# Neural-network predictions for real and hypothetical materials (not calculations)

Task: estimate the ML-r²SCAN result for amorphous Mg60Si27La13 oxynitride with 40% N (remark: a learned potential made the glass).
Answer: predicted electronic band gap taking tail states into account 2.65 eV